ML estimates for possibly hypothetical materials (not first-principles results).

## MoRh3/AlN(0001)
ML-r2SCAN with HSE06 band edges results
remark: this method failed a lab check
Schottky barrier to the conduction band: 3.29 eV

## orthorhombic Sr4SiTeSe (Pnma), point defect V_{Te}
ML-DD-RSH-CAM results
remark: further charges may be stable
(0/1-) charge transition level above the VBM: 1.42 eV

## Cr(110) on BeO(11−20) (wurtzite structure)
ML-r2SCAN+rVV10 with HSE06 band edges results
Schottky barrier to the conduction band: 4.85 eV

## Pt(110)/monolayer Bi2Te3 junction
ML-r2SCAN+rVV10 results
unrelaxed interfacial cleavage energy: 2.72 J m⁻²

## amorphous P-doped Nb2O5 (15 cation % P)
ML-r2SCAN results
remark: a learned potential made the glass
zero-frequency dielectric constant: 20.0

## HoN(100) covered by MnPt(001)
ML-r2SCAN+rVV10 with HSE06 band edges results
remark: this method failed a lab check; 4f levels left out
Schottky barrier to the conduction band: -0.12 eV

## trigonal Hf2ON (P-3m1)
ML-r2SCAN results
mean linear CTE at 300 K: 7.2 10⁻⁶/K

## TiTaN3 (R3c), (11-20) surface, from the bulk band edges
ML-HSE06 results
valence band maximum below the vacuum level: 6.73 eV

## rhombohedral ZrSc3N3 (R-3c)
ML-r2SCAN results
G: 100 GPa

## monoclinic K3NaHf2S6 (C2/m)
an ML model of an optimally tuned hybrid with spin-orbit coupling results
predicted band gap E_g: 3.62 eV

## monoclinic Ag2Ti3O7 (P21/m)
ML-r2SCAN results
remark: without LO-TO splitting
ω_max(Γ): 848 cm-1

## bilayer AcHBi
ML-r2SCAN+rVV10 results
remark: this method failed a lab check
interfacial work of separation: 0.333 J m⁻²

## InAs1−xPx (x = 0.625)/AlAs1−xSbx (x = 0.375) heterostructure on a (001) InP substrate
ML-HSE06+SOC results
remark: this method failed a lab check
CBO (AlAs0.625Sb0.375 − InAs0.375P0.625): 0.71 eV

## Ca4SbAsO (I4mm), interstitial H, in the growth that favours it most
ML-r2SCAN+rVV10 with HSE06 band edges results
remark: further charges may be stable
defect formation enthalpy with the Fermi energy at midgap: 1.46 eV

## monoclinic CoGa15Te8P8 (C2)
ML-r2SCAN+rVV10 results
bulk modulus: 63 GPa

## tetragonal LaY2Si6N11 (P4bm), (100) facet
ML-r2SCAN results
specific surface energy: 2.09 J m⁻²

## tetragonal Rh3Pt5 (I-4m2), neutral point defect V_{Rh}, rhodium-rich environment
ML-r2SCAN results
formation energy E_f: 0.85 eV

## MgTe (P63/mmc), Sc on Mg's site
ML-r2SCAN+rVV10 with HSE06 band edges results
remark: further charges may be stable
(1+/0) charge transition level above the VBM: 1.44 eV

## orthorhombic Sm2(CN2)3 (Pmm2)
ML-r2SCAN results
formation energy from the elements: -0.85 eV atom⁻¹

## orthorhombic Cs2Se2S (Pmn21)
ML-r2SCAN+rVV10 results
static relative permittivity: 7.0

## orthorhombic YScGe2 (Amm2)
ML-HSE06 results
predicted band gap E_g: 0.00 eV

## tetragonal Zr4RuNi (I422)
ML-r2SCAN results
ω_p: 2.87 eV

## Zr2PtSi (Amm2)
ML-r2SCAN results
formation energy from the elements: -1.05 eV atom⁻¹

## Rb3Tl5Te3PdF22 (P-31c)
ML-r2SCAN results
m_e*: 16.9 mₑ

## triclinic C2H5CsN3O4AsS (P-1), N–O antisite pair, charge: 0
ML-r2SCAN+rVV10 results
formation energy of a close antisite pair: 0.96 eV

## rhombohedral ZnNiO3 (R-3)
ML-r2SCAN+U results
mean linear CTE at 300 K: 8.0 10⁻⁶/K

## P-3m1 SrMg2N2(10-11) on Fd-3m LaMg2(100)
ML-r2SCAN+rVV10 results
remark: this method failed a lab check
separation work: 1.25 J m⁻²

## crystalline Pt3Ba on an a-ZrO2 substrate
ML-r2SCAN results
remark: a learned potential made the glass
work of separation with slabs frozen at the interface geometry: 2.00 J m⁻²

## rhombohedral MgBe8Zn3Te12 (R-3)
ML-r2SCAN results
G: 30.8 GPa

## tetragonal Al5N4 (I-4m2), neutral point defect V_{N}, nitrogen-rich environment
ML-r2SCAN results
formation energy E_f: 3.89 eV

## V6CoNi (Pm-3)
ML-r2SCAN, quasi-harmonic to first order results
r2SCAN-calculated average linear thermal expansivity at T = 300 K: 7.1 10⁻⁶/K

## R3m GeTe(11-20) on P4/mmm FePt(101)
ML-r2SCAN+rVV10 results
remark: this method failed a lab check
separation work: 1.93 J m⁻²